Estimated by a model fitted to DFT

film of TiSi (001) on Nb4AlC3 (0001) by surrogate r2SCAN+rVV10 => interfacial work of separation 3.82 J/m^2
film of β-W (110) on MoGe2 (001) by surrogate r2SCAN+rVV10 => interfacial work of separation 4.59 J/m^2
P21/m MoTe2(001) on P63/mmc Dy(0001) by surrogate r2SCAN+rVV10 => interfacial work of separation 1.93 J/m^2
film of Al (110) on Bi2Se3 (0001) by surrogate r2SCAN+rVV10 (remark: this method failed a lab check: work of separation) => interfacial work of separation 0.5 J/m^2
film of BaO2 (001) on BaHI (001) by surrogate r2SCAN+rVV10 => interfacial work of separation 0.21 J/m^2
film of Pd (100) on CdF2 (111) by surrogate r2SCAN+rVV10 (remark: this method failed a lab check: work of separation) => interfacial work of separation 0.81 J/m^2
Li (110)/LiNbO3 (11−20) interface by surrogate r2SCAN+rVV10 (remark: this method failed a lab check: a work of adhesion's change between two substrates) => interfacial work of separation 1.69 J/m^2
Rh (111)/HfN (110) interface by surrogate r2SCAN+rVV10 (remark: this method has passed no lab check, and failed one on pairs that react) => interfacial work of separation 4.48 J/m^2